ML-r2SCAN+rVV10 gives triclinic H20C14INO7 (space group No. 2) a hole density-of-states effective mass of 10 m₀.
ML-r2SCAN+rVV10 gives cubic ScAgGeS3 (space group No. 198) a hole density-of-states effective mass of 6 m₀.
ML-r2SCAN+rVV10 gives triclinic C8H8N2O4S2 (space group No. 2) a hole density-of-states effective mass of 8 m₀.
ML-r2SCAN+rVV10 predicts that monoclinic ordered ZnSn0.875Ge0.125AsP (space group No. 9) has a hole density-of-states effective mass of 0.7 m₀.
ML-r2SCAN+U+rVV10 predicts that MnGeBr4 (space group C2/m) has a hole density-of-states effective mass of 2.6 m₀.
ML-DFT-r2SCAN gives Tl3MgCd2F9 (space group P-3m1) a hole density-of-states effective mass of 9 m₀.
ML-r2SCAN+rVV10 predicts that monoclinic SrRb2K3AsP2 (space group No. 12) has a hole density-of-states effective mass of 3.2 m₀.
ML-r2SCAN+rVV10 gives monoclinic Au2Cu3K3Cs6I22 (space group No. 14) a hole density-of-states effective mass of 3.3 m₀.